# Output of a DFT surrogate for materials that may not exist

* triclinic As$_2$Cs$_4$HgLa$_2$Sb$_2$ (space group P$\bar{1}$, triclinic): ML-r²SCAN+rVV10 energy distance from the lowest conduction band to the next 0.2 eV